# Properties predicted by machine learning (not first-principles results)

Q: What does ML-DFT-r2SCAN give for amorphous Fe₅₄Ge₂₆Si₆W₁₄ (remark: a learned potential made the glass)?
A: The mass density is 9.46 g/cc.

Q: What does ML-DFT-r2SCAN give for the (0001) PrSmSO₂ surface [P6₃/mmc, no. 194] (remark: 4f levels left out)?
A: The valence band maximum below the vacuum level is 5.31 eV.

Q: What does ML-DFT-r2SCAN give for the (022̄1) MgSiNiO₄ surface [R3̄, no. 148]?
A: The valence band maximum below the vacuum level is 5.80 eV.

Task: estimate the ML-DFT-r2SCAN result for largely disordered CaCd/a-HfO₂, interfacial oxygen 2 nm⁻² (remark: a learned potential made the glass).
Answer: unrelaxed work of separation 3.10 J/m2

Task: estimate the ML-DFT-r2SCAN result for the (110) Cr₃Rh₂Pt surface [Cmmm, no. 65].
Answer: surface energy γ 2.36 J/m2

Q: What does ML-DFT-r2SCAN give for the (110) surface of Mo4Os [I4/m]?
A: The surface energy γ is 3.25 J/m2.

Q: What does ML-DFT-r2SCAN give for amorphous B₉Co₈₈Si₃ (remark: a learned potential made the glass)?
A: The formation energy E_f is 0.06 eV per atom.

Task: estimate the ML model of the study of adsorption in HSE06+D4 (starting from r2SCAN+rVV10's structures) result for the (0001) surface of PtTe2 [P-3m1].
Answer: energy change on sulfur adsorption using the HSE06 hybrid functional with Grimme's D4 dispersion 0.95 eV

Q: What does ML-r2SCAN+rVV10 give for amorphous Ga₂₄Te₃₈Y₃₈ (remark: a learned potential made the glass)?
A: The Young's modulus (Y) is 49.8 GPa.

Q: What does ML-DFT-HSE06 give for ZnHf₂Zr₃Nb₂O₁₆ [P1, no. 1]?
A: The predicted VBM–CBM gap is 4.78 eV.

Task: estimate the ML-DFT-r2SCAN result for the (101̄4) ZnInAlO₄ surface [R3m, no. 160].
Answer: surface energy γ 1.38 J/m2

Task: estimate the ML model of a dielectric-dependent hybrid + spin-orbit coupling result for the BaSnO₃/Ba₀.₅Sr₀.₅HfO₃ heterojunction, pseudomorphic on AgNbO₃(001) (remark: this method failed a lab check).
Answer: valence-band offset (BaSnO₃ minus Ba₀.₅Sr₀.₅HfO₃) -0.30 eV

Task: estimate the ML-r2SCAN+rVV10 result for monolayer PdSe2 on Ni(111).
Answer: unrelaxed work of separation W_sep 2.60 J/m2

Q: What does ML-r2SCAN+rVV10 with HSE06 band edges give for a film of YbIn(110) on AlN(112̄0), coincidence cell 2 (remark: this method failed a lab check)?
A: The n-SBH is 2.66 eV.

Q: What does ML-r2SCAN+rVV10 give for MgO(100) grown on ZnAl₂O₄(110) (remark: this method failed a lab check)?
A: The work of separation is 0.99 J/m2.

Q: What does ML-DFT-PBEsol give for WTi₂Sb [P4₂/mmc, no. 131]?
A: The E_f is -0.23 eV per atom.

Task: estimate the ML-DFT-r2SCAN result for BP (boron monophosphide) [F4̄3m, no. 216].
Answer: mean linear CTE at 300 K 3.1 10⁻⁶/K

Q: What does ML-DFT-r2SCAN give for Na on ZnO(000-1)?
A: The interfacial energy is -0.59 J/m2.

Task: estimate the ML-r2SCAN+rVV10 with HSE06 band edges result for a film of ZrN(100) on KNdS₂(0001) (remark: this method failed a lab check; 4f levels left out).
Answer: n-SBH 1.79 eV

Task: estimate the ML-HSE06 + spin-orbit coupling result for the Si₀.₂₅Ge₀.₇₅/Si₀.₂₁₈₇₅Ge₀.₆₅₆₂₅Sn₀.₁₂₅ heterojunction, pseudomorphic on Si(001) (remark: this method failed a lab check).
Answer: valence-band offset (Si₀.₂₅Ge₀.₇₅ minus Si₀.₂₁₈₇₅Ge₀.₆₅₆₂₅Sn₀.₁₂₅) -0.32 eV

Task: estimate the ML-r2SCAN+rVV10 with HSE06 band edges result for Ag(001) deposited on ZnAl₂O₄(001).
Answer: n-SBH 2.33 eV

Task: estimate the ML-DFT-r2SCAN result for Ni₁₄AlSi [P4/mmm, no. 123].
Answer: plasma frequency ωp 4.19 eV

Q: What does ML-r2SCAN+rVV10 give for a Sb(011̄2) contact to 1L-SnSe₂?
A: The unrelaxed work of separation W_sep is 0.38 J/m2.

Task: estimate the ML model of a learned potential result for amorphous As₁₃Si₁₇Te₇₀.
Answer: mass density 4.90 g/cc